Estimates, from a fitted model

# ML-estimated energy gap [eV]; ML-estimated electronic dielectric constant
Cs<sub>2</sub>Cd<sub>2.55</sub>Hg<sub>0.45</sub>Te<sub>4</sub> | 2.08 5.9
Ga<sub>0.1</sub>Bi<sub>0.9</sub>VO<sub>3</sub> | 1.31 6.3
Cr<sub>2</sub>Cd<sub>4</sub>I<sub>3</sub> | 1.52 7.2
Ir<sub>6</sub>In<sub>32</sub>O<sub>21</sub> | 1.05 10
Ba<sub>3</sub>Ti<sub>2</sub>N<sub>0.01</sub>O<sub>4.99</sub>F<sub>4</sub> | 3.56 3.7
Cs<sub>2</sub>CdTeMoO<sub>6</sub> | 3.25 3.6
BaP2Pd2O8 (space group P21/c) | 2.27 3.2
NaIn(NH2)4 | 3.57 2.7
Ge<sub>0.98</sub>Ga<sub>0.02</sub>Bi<sub>4</sub>Te<sub>7</sub> | 0.20 34
NbHgSe<sub>4</sub> | 1.11 10
Pt0.1Ru0.9Te2 | 0.23 19
SnCs<sub>4</sub>S<sub>4</sub> (space group P-43n, #218) | 2.98 3.6
CoRu<sub>1.25</sub>As<sub>0.75</sub>O<sub>6</sub> | 0.93 8
Sr4Ge3O9Cl2 | 4.78 3.0
Al<sub>0.01</sub>Fe<sub>0.99</sub>F<sub>3</sub> | 4.32 2.6
Rb<sub>1.4</sub>K<sub>0.6</sub>WSe<sub>4</sub> | 2.00 4.8
In<sub>2</sub>Ba<sub>6</sub>HS<sub>8</sub>Br<sub>3</sub> | 3.09 4.6
CrH<sub>2</sub>S<sub>2</sub> | 2.38 5.2
CuGeH<sub>2</sub>S<sub>4</sub> | 2.45 5.3
K<sub>2</sub>Hg<sub>3</sub>Si<sub>2</sub>S<sub>8</sub> | 2.87 5.0
Y6MnO12 | 1.87 4.3
Rb<sub>0.15</sub>K<sub>0.85</sub>I | 5.75 2.7
Te<sub>0.1</sub>S<sub>0.9</sub> | 2.27 5.9
BiSnIO<sub>2</sub> | 1.82 7.2